# Learned estimates of DFT results for known or invented materials (not first-principles results)

an ML model of the study of a defect (r²SCAN, against HSE06's band edges) run on AlGa₇P₈ [F-43m], B replacing Al (B_Al) (remark: further charges may be stable) finished: defect formation energy E_f (EF at midgap, most favorable chemical potentials) = 1.29 eV